Learned estimates of DFT results for materials that may not exist

ML-DFT (r2SCAN) predicts that ZnCr2Fe6SiOs6 (No. 2) has a ρλ product along the best axis of 18 ×10⁻¹⁶ Ω m².

ML-DFT (r2SCAN) gives Pd2AuSi4 (R-3m) a ρλ product along the best axis of 11 ×10⁻¹⁶ Ω m².

ML-r²SCAN+rVV10 predicts that Ti5Ni3 (P4/mmm) has a ρλ product along the best axis of 9 ×10⁻¹⁶ Ω m².

ML-DFT (r2SCAN) gives intermetallic Ca6Mn3Ga7Rh3 (No. 62) a ρλ product along the best axis of 26 ×10⁻¹⁶ Ω m².

ML-DFT (r2SCAN) gives Sr3Ag4Sb2 (strontium silver antimonide) (No. 12) a ρλ product along the best axis of 26 ×10⁻¹⁶ Ω m².

ML-DFT (r2SCAN) predicts that intermetallic TiLaIrPt (No. 47) has a ρλ product along the best axis of 11 ×10⁻¹⁶ Ω m².

ML-DFT (r2SCAN) gives intermetallic TaIn15Sn4 (No. 123) a ρλ product along the best axis of 13 ×10⁻¹⁶ Ω m².

ML-DFT (r2SCAN) predicts that Ni2InSi (P21) has a ρλ product along the best axis of 16 ×10⁻¹⁶ Ω m².

ML-DFT (r2SCAN) gives Ca2Ge3 (Immm) a ρλ product along the best axis of 9 ×10⁻¹⁶ Ω m².

ML-DFT (r2SCAN) gives Pt2CaFe6 (P-62m) a ρλ product along the best axis of 12 ×10⁻¹⁶ Ω m².

ML-DFT (r2SCAN) gives intermetallic YNb2Mn (No. 71) a ρλ product along the best axis of 10 ×10⁻¹⁶ Ω m².

ML-DFT (r2SCAN) predicts that Fe3B (iron boride) (No. 2) has a ρλ product along the best axis of 14 ×10⁻¹⁶ Ω m².